We used a machine-learned model to estimate what the named method would give for every value below; these are not calculations or measurements. Some random noise has been added.

Applied to the NiSi2/Ge(111) interface with an extra Cl atom between lattice sites (remark: an idealized interface), ML-r2SCAN gives the dopant segregation energy (positive if the dopant prefers the semiconductor interior to every interface site) as -0.78 eV.
The ML-r2SCAN segregation energy (dopant energy at the best interface site minus that inside the semiconductor) for the Ga/Si(001) interface with one Cl atom in an interstitial position (remark: an idealized interface) is -4.35 eV.
For the first-neighbour pair formed by an extra Nb atom between lattice sites and Se at a site normally held by P in zinc-blende GaP, the binding energy (drop in energy from two distant neutral defects to one neutral pair) expected from ML-HSE06 is about 0.5 eV.
When the Cr(110)/Si2N2O(110) (sinoite structure) boundary decorated with 4.6 atoms of C per square nanometre (remark: this method failed its lab check) is treated with ML-r2SCAN+rVV10, the relaxed work of separation (impurity left on the energetically preferred surface) is 2.16 J/m2.
